Neural-network predictions for possibly hypothetical materials (not simulated directly).

## Ni(111) contact to ML arsenene
ML-r2SCAN+rVV10 results
unrelaxed W_sep: 1.7 J m⁻²